compound, space group, theory, remark, result
Nb₂O₅(100) [C2/c] deposited on BaSe(100) [Fm3̄m], -, ML-r2SCAN+rVV10, this method failed a lab check, work of separation W_sep 0.6 J m⁻²
Ti₄SiGa₁₂, Im3̄m, ML-GGA-PBEsol, -, intrinsic resistivity at 300 K 36 μΩ·cm